# Output of a DFT surrogate for possibly hypothetical materials (not simulated directly)

* Ba6Pt2Au (P-31m): ML-r2SCAN+rVV10 mean imaginary part of the interband dielectric function from 800 to 2500 nm 19